ML-r2SCAN meta-GGA gives Pd12Cu3Zn [P4/mmm] a predicted VBM–CBM gap of 0.0 eV. ML-r2SCAN meta-GGA predicts that C3H3O2Br [Cmc2_1] has a modulus of rigidity (G) of 6 GPa. ML-r2SCAN on a learned potential's paths predicts that Te migration by the vacancy mechanism in PbPaTe [I4/mmm] (path: the easiest) has a barrier height for migration of 1.5 eV. ML-r2SCAN+rVV10 predicts that a (111)-oriented GaPoI surface [Pnma] has a VBM depth below vacuum of 5.7 eV. ML-r2SCAN meta-GGA gives ZrCaPd6 [Pmm2] a predicted VBM–CBM gap of 0.0 eV. an ML model of the study of adsorption in HSE06+D4 (starting from r2SCAN's structures) gives a (1-10)-oriented MnRbO3 surface [P-1] a HSE06-D4 adsorption energy of CO of -0.4 eV. ML-r2SCAN+rVV10 gives Pm-3m ScAl3(110) on R3c BaB2O4(11-20) (remark: this method failed a lab check) a work of separation of 1.0 J/m^2. ML-r2SCAN meta-GGA predicts that NbCr2Si6 [C222] has a modulus of rigidity (G) of 164 GPa. ML-r2SCAN meta-GGA predicts that a (10-10)-oriented Ga3BC3 surface [P-3c1] has a surface energy γ of 1.2 J/m^2. an ML model of the study of adsorption in HSE06+D4 (starting from r2SCAN's structures) gives a (110)-oriented La2ZrN3 surface [I4/mmm] an adsorption energy ΔE_H calculated with HSE06+D4 of -0.6 eV. ML-r2SCAN+rVV10 gives Ca4InSnP2 [Amm2] a predicted VBM–CBM gap of 0.0 eV. ML-r2SCAN and HSE06 gives CdNi2O3 [Cmmm] a clamped-ion dielectric permittivity ε(∞) of 5.1. ML-r2SCAN meta-GGA gives a (021)-oriented Ra3SrMn4Se4O24 surface [P2_1] a VBM depth below vacuum of 5.6 eV. ML-r2SCAN meta-GGA gives BaGaAl [P-6m2] a modulus of rigidity (G) of 28 GPa. ML-HSE06 hybrid DFT predicts that RbTaMoSe4 [Pmm2] has a predicted VBM–CBM gap of 1.5 eV. ML-r2SCAN+rVV10 gives a-Ta0.93Zr0.07O2.465 (remark: a learned potential made the glass) a density (d) of 7.4 g/cm3. ML-r2SCAN meta-GGA gives ordered Hf0.25Zr0.75Al2 [P3m1] an unscreened plasma frequency of 2.0 eV. ML-r2SCAN meta-GGA predicts that Hg4PtIr3O14 [C2/m] has a formation energy of -0.6 eV/atom. ML-r2SCAN+rVV10 predicts that a-Zr0.67Si0.33O2 (remark: a learned potential made the glass) has a ΔEf of -3.4 eV/atom. ML-HSE06 hybrid DFT predicts that ZnAuF6 [R3] has a clamped-ion dielectric permittivity ε(∞) of 3.3. ML-r2SCAN meta-GGA predicts that a-SiAlSrOxNy (Si:Al:Sr = 75:23:2, O:N = 79:21) (remark: a learned potential made the glass) has a predicted electronic band gap taking tail states into account of 3.9 eV. ML-r2SCAN meta-GGA predicts that La7Fe3Ni7Sn7 [P4_2/m] has a bulk resistivity at room temperature of 180 μΩ·cm. ML-r2SCAN+rVV10 gives Al(111) on Ni2B(101) (CuAl2 structure) (remark: this method failed a lab check) a work of separation of 3.8 J/m^2. ML-r2SCAN+rVV10 predicts that a-Ge0.08Sb0.38Te0.49Se0.05 (remark: a learned potential made the glass) has a Young's modulus of 21 GPa.